Properties predicted by machine learning (not calculations):

With ML-r2SCAN, we obtain for Mo-doped Ir at 500 K a ΔG$_{seg}$ at grain boundaries of -0.16 eV. Calculations on the (001) face of Li$_{2}$ZnP$_{2}$O$_{7}$ (space group P4$_{2}$/mnm, #136) (from the bulk band edges) with ML-HSE06 yield a valence band maximum below the vacuum level of 7.74 eV. Calculations on Cs$_{2}$TiInPd$_{2}$F$_{13}$ (space group R3, #146) with ML-r2SCAN yield an E$_{f}$ of -2.70 eV atom⁻¹. Calculations on non-crystalline Sn$_{0.46}$In$_{0.44}$Si$_{0.1}$O$_{1.78}$ with ML-r²SCAN+rVV10 (remark: a learned potential made the glass) yield a Young's modulus of 112 GPa. With ML-r2SCAN, we obtain for a dilute Zr solute in Cu (space group Fm-3m) an enthalpy of solution from the pure element of 0.72 eV. Calculations on amorphous Si89Al11 oxide with ML-r2SCAN (remark: a learned potential made the glass) yield a DC dielectric constant of 4.01. With ML-HSE06, we obtain for Na at the Ca position in CaSc$_{2}$S$_{4}$ (space group Pnma, #62) (remark: further charges may be stable) an E(0/-1) - E$_{VBM}$ of 0.02 eV. Calculations on CaLaCu$_{2}$In$_{4}$ (space group Amm2, #38) with ML-r2SCAN yield a shear modulus of 35.4 GPa.